Learned estimates of DFT results for known or invented materials.

We ran ML-r²SCAN+rVV10 shifted to the HSE06 gap on NaIn2TePtSe3 (P21/c) and found that its η_max of an ideal 0.5 μm thick solar cell (direct transitions only) is 18.8 %.
We ran ML-r2SCAN on monoclinic Ag4 Al2 La3 (#12) and found that its root-mean-square Fermi velocity is 3.44 ×10⁵ m/s.
We ran ML-HSE06 on a nitrogen vacancy defect in tetragonal C4H6SnN3 (#122) (remark: further charges may be stable) and found that its E_c − ε(0/-) is 1.11 eV.
We ran ML-r²SCAN+rVV10 on orthorhombic Cu1 Ir2 S4 (#70) and found that its estimated dE_g^dir/d ln V is 0.16 eV.